C7H14N2O4 (#2)
functional: ML-r²SCAN+rVV10
bulk modulus: 17 GPa

AlY3O6 (#55), neutral Al vacancy defect (VAl), Al-rich
functional: ML-r2SCAN meta-GGA
formation energy: 11.4 eV

Ca2IrSn8 (#123)
functional: ML-r2SCAN meta-GGA
shear modulus: 28 GPa

rock salt-structured BaO(110)–Ir(001) interface
functional: ML-r²SCAN+rVV10 with HSE06 band edges
electron barrier: 1.0 eV

amorphous La53Pt28P19 oxide
functional: ML-r²SCAN with HSE06's shift
remark: a learned potential made the glass; this method failed a lab check
estimated Tauc gap: 4.3 eV

HfPt4Zn3(210) (#51)
functional: ML-r2SCAN meta-GGA
work function: 4.7 eV

LiCuAl2S4 (#7)
functional: ML-r²SCAN+rVV10
formation energy: -1.2 eV per atom

LaBiSe3(011) (#14)
functional: ML-r2SCAN meta-GGA
surface energy: 0.4 J/m²

Zr2PSe2 (#186)
functional: ML-r2SCAN meta-GGA
formation energy: -1.5 eV per atom

La2Sn5TiN8(001) (#123)
functional: ML-RPBE
adsorption energy of CO by RPBE: -0.4 eV

Tl3As9Pb3AuS19(11-20) (#160)
functional: ML-r²SCAN+D4
ionization energy: 5.2 eV

SrAlSiO4F (#15), F vacancy defect (VF)
functional: ML-HSE06 hybrid DFT
remark: further charges may be stable
transition level above valence band (0/-1): 5.2 eV